Rough figures, taken from calculations and perturbed at random

zinc-blende SiGe, first-neighbour pair formed by a single B atom replacing Si and a vacancy left by a missing Ge atom, an ordered alloy by approximate HSE06 (remark: B_Si–v_Ge(-1) can rearrange into a lower defect; B_Si–v_Ge(-2) can rearrange into a lower defect) -> transition level below conduction band (-1/-2) -0.36 eV